# Properties predicted by machine learning for real and hypothetical materials

Compound; Symmetry; Functional; Net magnetic moment [μB/atom]
LaYbI2Cl4; C2; ML-HSE06; 0.013
Sc4NbC4; Pm-3m; ML-r2SCAN; 0.002
Ca4NbGaO8; I-4m2; ML-r2SCAN; 0.000
RbTi2Se2; I4/mmm; ML-r2SCAN; 0.000